Compound  Symmetry  Method  Remark  Result
glassy Si–Sb–Te (8 at.% Si, 6 at.% Sb and 86 at.% Te)  -  an ML model of a learned potential  -  density 5.54 g cm⁻³
GeC  Pa-3  ML-r2SCANh  -  total (electronic + ionic) dielectric constant 14.5
bilayer HfTe2  -  ML-r2SCAN+rVV10  this method failed a lab check  work of separation W_sep 0.310 J m-2
Fm-3m Pb(110) on Pm-3m CsPbF3(110)  -  ML-r2SCAN+rVV10  this method failed a lab check  W_sep 0.33 J m-2
Sr2Pt3Ga5(130) surface  Ibam  ML-DFT-r2SCAN  -  E_ad of F using r²SCAN -1.89 eV
tetragonal Si3Ge(112) [diamond structure (110)]/tetragonal AgGaS2(101) stack  -  ML-r2SCAN+rVV10  this method failed a lab check  W_sep 1.36 J m-2
SrZr0.25Hf0.75O3–Ba0.5Pb0.5TiO3 heterointerface, pseudomorphic on SrTiO3(001)  -  an ML model of a dielectric-dependent hybrid with spin–orbit coupling  this method failed a lab check  conduction band offset (Ba0.5Pb0.5TiO3 relative to SrZr0.25Hf0.75O3) -2.28 eV
amorphous Te35Ga34Mg31 oxide  -  ML-r2SCAN+rVV10  a learned potential made the glass  density 4.86 g cm⁻³